Machine-learning estimates for known or invented materials (not first-principles results):

P4/mmm K2PtCl4(001) on Cmcm Sr3Sn2O7(100)
functional: ML-r2SCAN+rVV10 with HSE06 band edges
valence-band offset (K$_2$PtCl$_4$ minus Sr$_3$Sn$_2$O$_7$): -0.40 eV

R-3c Ga2O3(01-12) on R-3m NaLuS2(0001)
functional: ML-r2SCAN+rVV10 with HSE06 band edges
valence-band offset (Ga$_2$O$_3$ minus NaLuS$_2$): -3.05 eV

monoclinic Pb$_2$O$_3$(100)/rhombohedral AlF$_3$(11-20) heterostructure
functional: ML-r2SCAN+rVV10 with HSE06 band edges
valence-band offset (Pb$_2$O$_3$ minus AlF$_3$): 5.36 eV

cubic Na$_2$S(111)/orthorhombic CsPbBr$_3$(010) heterostructure
functional: ML-r2SCAN+rVV10 with HSE06 band edges
valence-band offset (Na$_2$S minus CsPbBr$_3$): -0.55 eV

orthorhombic GeSe(100)/monoclinic V$_2$O$_5$(001) heterostructure
functional: ML-r2SCAN+rVV10 with HSE06 band edges
valence-band offset (GeSe minus V$_2$O$_5$): 2.26 eV

P-3m1 SnS2(0001) on R-3m NaLuS2(10-14), fit 2
functional: ML-r2SCAN+rVV10 with HSE06 band edges
valence-band offset (SnS$_2$ minus NaLuS$_2$): -1.51 eV

cubic BaS(100)/monoclinic HfO$_2$(10-1) heterostructure
functional: ML-r2SCAN+rVV10 with HSE06 band edges
valence-band offset (BaS minus HfO$_2$): 1.51 eV

cubic MnSe(100)/hexagonal BN(0001) heterostructure
functional: ML-r2SCAN+rVV10 with HSE06 band edges
valence-band offset (MnSe minus BN): 2.11 eV

F-43m AlAs(110) on P63/mmc MoTe2(0001)
functional: ML-r2SCAN+rVV10 with HSE06 band edges
valence-band offset (AlAs minus MoTe$_2$): -0.57 eV

rhombohedral NaYS$_2$(10-14)/monoclinic BaBiO$_3$(010) heterostructure, lattice match 3
functional: ML-r2SCAN+rVV10 with HSE06 band edges
valence-band offset (NaYS$_2$ minus BaBiO$_3$): -0.43 eV

cubic InAs(110)/rhombohedral RbHoSe$_2$(0001) heterostructure
functional: ML-r2SCAN+rVV10 with HSE06 band edges
remark: 4f levels left out
valence-band offset (InAs minus RbHoSe$_2$): -0.79 eV

trigonal CaMg$_2$N$_2$(0001)/tetragonal AlInP$_2$(001) [zincblende (100)] heterostructure
functional: ML-r2SCAN+rVV10 with HSE06 band edges
valence-band offset (CaMg$_2$N$_2$ minus AlInP$_2$): 0.15 eV

double perovskite Ca$_3$WO$_6$(10-1)/cubic Na$_2$Se(110) heterostructure
functional: ML-r2SCAN+rVV10 with HSE06 band edges
valence-band offset (Ca$_3$WO$_6$ minus Na$_2$Se): -1.48 eV

P-3m1 Nd2O3(0001) on Fm-3m SnTe(111)
functional: ML-r2SCAN+rVV10 with HSE06 band edges
remark: 4f levels left out
valence-band offset (Nd$_2$O$_3$ minus SnTe): -3.23 eV

trigonal CaSb$_2$O$_6$(11-20)/trigonal BaMg$_2$Bi$_2$(0001) heterostructure
functional: ML-r2SCAN+rVV10 with HSE06 band edges
valence-band offset (CaSb$_2$O$_6$ minus BaMg$_2$Bi$_2$): -4.24 eV

I4/mmm Sr3Ti2O7(001) on P42/mnm Bi2MgO6(100)
functional: ML-r2SCAN+rVV10 with HSE06 band edges
valence-band offset (Sr$_3$Ti$_2$O$_7$ minus Bi$_2$MgO$_6$): 1.16 eV

fluorite CaF$_2$(110)/cubic Y$_2$O$_3$(110) heterostructure
functional: ML-r2SCAN+rVV10 with HSE06 band edges
valence-band offset (CaF$_2$ minus Y$_2$O$_3$): -2.82 eV

cubic ZnAl$_2$O$_4$(110)/tetragonal Si$_3$Ge(112) [diamond structure (110)] heterostructure
functional: ML-r2SCAN+rVV10 with HSE06 band edges
valence-band offset (ZnAl$_2$O$_4$ minus Si$_3$Ge): -3.84 eV

cubic KMgF$_3$(100)/hexagonal CdS(0001)A heterostructure
functional: ML-r2SCAN+rVV10 with HSE06 band edges
valence-band offset (KMgF$_3$ minus CdS): -3.62 eV

α-SnWO$_4$(010)/α-BiNbO$_4$(010) heterostructure
functional: ML-r2SCAN+rVV10 with HSE06 band edges
valence-band offset (SnWO$_4$ minus BiNbO$_4$): 1.35 eV

trigonal Si$_3$N$_4$(10-10)/tetragonal CuInS$_2$(101) heterostructure
functional: ML-r2SCAN+rVV10 with HSE06 band edges
valence-band offset (Si$_3$N$_4$ minus CuInS$_2$): -1.34 eV

trigonal Ge$_2$Sb$_2$Te$_5$(0001)/trigonal SrZn$_2$P$_2$(0001) heterostructure
functional: ML-r2SCAN+rVV10 with HSE06 band edges
valence-band offset (Ge$_2$Sb$_2$Te$_5$ minus SrZn$_2$P$_2$): -0.12 eV

Fm-3m SrF2(111) on P42/mnm SnO2(101), fit 2
functional: ML-r2SCAN+rVV10 with HSE06 band edges
valence-band offset (SrF$_2$ minus SnO$_2$): -2.35 eV

monoclinic Gd$_3$BiO$_3$(001)/hexagonal LaSeF(10-10) heterostructure
functional: ML-r2SCAN+rVV10 with HSE06 band edges
remark: 4f levels left out
valence-band offset (Gd$_3$BiO$_3$ minus LaSeF): 2.72 eV

F-43m TbNiSb(110) on I4/mmm BaO2(001)
functional: ML-r2SCAN+rVV10 with HSE06 band edges
remark: 4f levels left out
valence-band offset (TbNiSb minus BaO$_2$): 2.48 eV

cubic InP(110)/rhombohedral CdCN$_2$(01-12) heterostructure
functional: ML-r2SCAN+rVV10 with HSE06 band edges
valence-band offset (InP minus CdCN$_2$): 0.70 eV

cubic RbCaF$_3$(100)/trigonal SnS$_2$(0001) heterostructure
functional: ML-r2SCAN+rVV10 with HSE06 band edges
valence-band offset (RbCaF$_3$ minus SnS$_2$): -1.07 eV

trigonal SrZn$_2$As$_2$(10-11)/tetragonal ZnF$_2$(101) heterostructure
functional: ML-r2SCAN+rVV10 with HSE06 band edges
valence-band offset (SrZn$_2$As$_2$ minus ZnF$_2$): 5.26 eV

tetragonal Rb$_2$HgO$_2$(001)/cubic ZnGa$_2$O$_4$(110) heterostructure, lattice match 2
functional: ML-r2SCAN+rVV10 with HSE06 band edges
valence-band offset (Rb$_2$HgO$_2$ minus ZnGa$_2$O$_4$): 2.95 eV

fluorite-type HgF$_2$(100)/ilmenite-type CaSnO$_3$(0001) heterostructure
functional: ML-r2SCAN+rVV10 with HSE06 band edges
valence-band offset (HgF$_2$ minus CaSnO$_3$): -0.79 eV

cubic Cu$_3$VS$_4$(100)/hexagonal ZnO(10-10) heterostructure
functional: ML-r2SCAN+rVV10 with HSE06 band edges
valence-band offset (Cu$_3$VS$_4$ minus ZnO): 0.84 eV

trigonal CaZn$_2$P$_2$(0001)/trigonal CaZn$_2$As$_2$(0001) heterostructure
functional: ML-r2SCAN+rVV10 with HSE06 band edges
valence-band offset (CaZn$_2$P$_2$ minus CaZn$_2$As$_2$): -0.24 eV